Output of a DFT surrogate for real and hypothetical materials (not simulated directly)

formula, symmetry, theory, remark, estimated band gap [eV]
Sn3ZrO8, "C2/c, No. 15", ML-HSE06, -, 3.83
K6SrLiAl4Bi7, "Cmcm, No. 63", ML-HSE06, -, 0.94
ZnIn2TeSe3, P2/m, ML-HSE06, -, 1.46
HfCo2SiC, Cmcm, ML-HSE06, -, 0.00
Sr3LaZnRuO8, "Amm2, No. 38", ML-HSE06, -, 2.70
Sc3Sb3Rh3C8, Immm, ML-HSE06, -, 0.00
La12C5O7, P4/mbm, ML-HSE06, -, 0.00
FeCu3Si8Ag12, "P1, No. 1", ML-HSE06, -, 0.00
MgBe(SO4)2, P-4, ML-HSE06, -, 8.09
BaZn4SnSe6, C2/m, ML-HSE06, -, 1.97
CaLa2F8, "I-42m, No. 121", ML-HSE06, -, 9.39
BiCd2AuS4, Cmmm, ML-HSE06, -, 0.19
Sr4La3PrO10, "Fdd2, No. 43", ML-HSE06, 4f levels left out, 4.89
KGa(PO4)F, "Pna2_1, No. 33", ML-HSE06, -, 6.44
Ag5Cl2F3, "C2/m, No. 12", ML-HSE06, -, 1.63
TlRhI, "R-3m, No. 166", ML-HSE06+D3, -, 0.41